Estimates for ideal, clean interfaces

compound	functional	interface separation energy [J m⁻²]
MoN(10-11) on ZrTe₅(021)	estimated r2SCAN+rVV10	1.43